formula, space group, case, functional, remark, result
NiAsO2, No. 1, -, ML-r²SCAN+U and HSE06, -, ion-clamped dielectric constant 5.24
MnAlTiO5, No. 58, -, ML-r²SCAN+U, -, effective hole mass 3.6 mₑ
SrMg3SiN4, No. 84, -, ML-DFT-r2SCAN, -, ion-clamped dielectric constant 4.72
cubic ScF3(110)/Si3Sn(112) (P-4m2) [diamond structure (110)] heterostructure, -, -, ML-r²SCAN+rVV10 with HSE06 band edges, -, valence band offset Ev(ScF3) − Ev(Si3Sn) -6.63 eV
Zr2Rh3Ga9, No. 63, -, ML-DFT-r2SCAN, -, formation energy from the elements -0.67 eV/atom
Zr2Si on In2AsP(001), -, -, ML-r²SCAN with HSE06 band edges, this method failed a lab check, Ec − EF at the interface -0.04 eV
Li5Cu9As4H2O22, No. 44, -, ML-DFT-r2SCAN, -, CBM effective mass 10.2 mₑ
AlTaO4, No. 12, "migration of the Al vacancy, ion charge: 3, path: the easiest", ML-HSE06 on a learned potential's paths, -, migration barrier Em 1.81 eV
LuNbO4, C2/c, interstitial Co, "an ML model of the study of a defect (r²SCAN, against HSE06's band edges)", further charges may be stable, "formation energy of the defect with the Fermi level at mid-gap, under growth conditions that favour it 1.32 eV"
cubic SrO(100) on top of orthorhombic GeF2(100), -, -, ML-r²SCAN+rVV10, this method failed a lab check, ideal work of separation 0.94 J/m²
Pmn21 Cu2ZnSiS4(010) on F-43m InP(100), -, -, ML-r²SCAN+rVV10 with HSE06 band edges, -, valence band offset Ev(Cu2ZnSiS4) − Ev(InP) -0.65 eV
AgTaO3, R-3c, (01-15) surface, ML-DFT-r2SCAN, -, ionisation energy 6.11 eV
a-SiO2/a-HfO2 (oxide layer: 75% Mg + 25% Al), -, -, ML-DFT-r2SCAN, a learned potential made the glass; this method failed a lab check; the HfO2 is largely crystalline, ΔVT -0.254 V
SrAgSi2, Cmcm, (001) surface, ML-DFT-PBEsol, -, E_vac − EF 3.67 eV
grossular garnet Ca3Al2Si3O12, -, Mg substituting for Al, ML-DFT-HSE06, further charges may be stable, ε(1−/0) − Ev 0.71 eV
Cs2Rb10Al2Se11, No. 35, -, ML-DFT-PBEsol, -, bulk modulus B 15.1 GPa
GaSi8Ni8Ge, No. 123, -, ML-DFT-r2SCAN, -, orientation-averaged linear expansion coefficient α(300 K) 11.9 ×10⁻⁶ K⁻¹
NaRhReO4, No. 62, (1 0 0) face, ML-RPBE, -, adsorption energy of atomic hydrogen at the GGA-RPBE level -0.35 eV
CsK2Sb3F18, No. 12, -, ML-DFT-HSE06, -, predicted Eg 7.31 eV
Y5B, No. 14, (0 1 0) face, an ML model of the study of adsorption in HSE06 (starting from r²SCAN's structures), -, energy of hydrogen adsorption with the Heyd–Scuseria–Ernzerhof (HSE06) functional -1.21 eV
CuCoMg2, No. 5, -, ML-DFT-r2SCAN, -, formation energy from the elements 0.04 eV/atom
ZnTe/In0.25Al0.1875Ga0.5625Sb heterojunction on GaSb(110), -, -, ML-HSE06 with spin–orbit coupling, this method failed a lab check, conduction band offset Ec(In0.25Al0.1875Ga0.5625Sb) − Ec(ZnTe) -0.44 eV
Pd(001) in contact with B-terminated ZrB2(0001) (aluminium diboride structure), -, -, ML-r²SCAN+rVV10, this method failed a lab check, ideal work of separation 4.92 J/m²
Pd3Mn gate electrode on amorphous Al2O3, -, -, ML-DFT-r2SCAN, a learned potential made the glass, work per unit area to separate the interface without relaxation 1.12 J/m²